Task: estimate the ML-r2SCAN+U result for Ra3Cu2O5 (Immm).
Answer: E_f -1.93 eV atom⁻¹

Q: What does ML-HSE06 + SOC give for the Al0.75In0.25As/Al0.4375Ga0.5625As0.3125Sb0.6875 interface (substrate: AlAs(110)) (remark: this method failed a lab check)?
A: The hole barrier from In0.25Al0.75As into Al0.4375Ga0.5625As0.3125Sb0.6875 is -1.01 eV.

Task: estimate the ML-r2SCAN meta-GGA result for a dilute Ni solute in Cu (Fm-3m).
Answer: E_sol relative to the pure solute element 0.08 eV

Task: estimate the ML-HSE06 hybrid DFT result for Rb2PoI6 (I4/m).
Answer: predicted bandgap energy 2.33 eV

Q: What does an ML model of a learned potential give for a-GaGeTeSe (atomic ratio Ga:Ge:Te:Se = 15:5:60:20)?
A: The mass density is 5.25 g/cm3.

Task: estimate the ML-r2SCAN meta-GGA result for Sn6HfGe2S12 (Cm).
Answer: bulk modulus B0 21.9 GPa

Q: What does ML-r2SCAN meta-GGA give for Zr2HfYAs2P2 (C2/m)?
A: The predicted bandgap energy is 0.00 eV.

Q: What does ML-r2SCAN+rVV10 give for the (010) C2H8N4O3 surface (P21/c)?
A: The surface energy γ is 0.24 J m⁻².

Task: estimate the ML-r2SCAN and r2SCAN+rVV10 result for ZnInGaTeSe3 (P1).
Answer: total (electronic + ionic) dielectric constant 10.4

Q: What does ML-r2SCAN with HSE06 band edges give for La3Sn7/6H-SiC (0001) (remark: this method failed a lab check)?
A: The φBn is 1.03 eV.

Task: estimate the ML-HSE06 + SOC result for the In0.625Al0.375As0.5P0.5/In0.3125Al0.3125Ga0.375Sb interface (substrate: In0.3125Ga0.6875Sb(001)) (remark: this method failed a lab check).
Answer: electron barrier from In0.625Al0.375As0.5P0.5 into In0.3125Al0.3125Ga0.375Sb 0.52 eV

Q: What does ML-r2SCAN with HSE06's shift give for a-Si13.4La10.1B10.1Al3.7O62.7 (remark: a learned potential made the glass; this method failed a lab check)?
A: The predicted Tauc-plot optical bandgap is 6.54 eV.

Q: What does ML-r2SCAN meta-GGA give for Ta2C/Cd2SeTe (001)?
A: The interfacial energy σ is 0.97 J m⁻².

Task: estimate the ML-r2SCAN meta-GGA result for AuAl2/BP (110).
Answer: interfacial energy σ 1.70 J m⁻²

Q: What does ML-r2SCAN meta-GGA give for InTiZr2 (P4/mmm)?
A: The predicted bandgap energy is 0.00 eV.

Task: estimate the ML-r2SCAN meta-GGA result for W2Pt3Sc10N5 (P4/mbm).
Answer: E_f -1.42 eV atom⁻¹

Q: What does ML-r2SCAN meta-GGA give for a-Hf27.6Nb4.9O67.5 (remark: a learned potential made the glass)?
A: The static relative permittivity is 20.0.

Q: What does ML-r2SCAN with HSE06 band edges give for a Zr atom occupying a Lu lattice site in NbLuO4 (I41/a) (in the growth that favours it most) (remark: further charges may be stable)?
A: The ΔHf (EF = E_VBM + Eg/2) is -1.20 eV.

Q: What does ML-r2SCAN meta-GGA give for SrWO4 (Pbcm)?
A: The total (electronic + ionic) dielectric constant is 11.6.

Q: What does ML-r2SCAN meta-GGA give for Mn30AlSn18Si5 (R-3m)?
A: The G-modulus is 51 GPa.

Task: estimate the ML-r2SCAN with HSE06 band edges result for a Li atom occupying a Bi lattice site in Bi2Sr2O2Se3 (C2/m) (in the growth that favours it most) (remark: further charges may be stable).
Answer: ΔHf (EF = E_VBM + Eg/2) 0.19 eV

Task: estimate the ML-r2SCAN meta-GGA result for Zn6Ru2Ge (C2/m).
Answer: ωp 4.00 eV

Q: What does ML-r2SCAN meta-GGA give for Cu2Hf3Th (P4/mmm)?
A: The E_f is -0.05 eV atom⁻¹.

Task: estimate the ML-r2SCAN meta-GGA result for MgNpSiTeClO6 (P-1).
Answer: predicted bandgap energy 1.37 eV

Task: estimate the ML-r2SCAN meta-GGA result for the (10-11) Zr2CaS3 surface (P63/mmc).
Answer: surface energy γ 1.20 J m⁻²

Q: What does ML-r2SCAN with HSE06 band edges give for a C atom occupying an O lattice site in HfBi2CaO6 (R3) (in the growth that favours it most) (remark: further charges may be stable)?
A: The ΔHf (EF = E_VBM + Eg/2) is 5.11 eV.

Q: What does ML-r2SCAN meta-GGA give for the (101) Al2Sc3N4 surface (C2/m)?
A: The work function φ is 2.68 eV.

Q: What does ML-r2SCAN+rVV10 give for the (011) C3H6N7NaS2 surface (C2/c) (from the bulk band edges)?
A: The E_vac − E_VBM is 6.13 eV.

Q: What does ML-r2SCAN+rVV10 give for In5ScSe3S6 (P63cm)?
A: The G-modulus is 23.2 GPa.

Q: What does ML-DFT-LDA give for InPd5 (C2/m)?
A: The G-modulus is 57 GPa.

Task: estimate the ML-HSE06 hybrid DFT result for a Nb atom occupying a W lattice site in MoWSe4 (Amm2) (remark: further charges may be stable).
Answer: acceptor ionization energy (0/-1) 0.07 eV

Task: estimate the ML-r2SCAN and r2SCAN+rVV10 result for Cd2GeSe4 (Pmc21).
Answer: high-frequency relative permittivity 6.59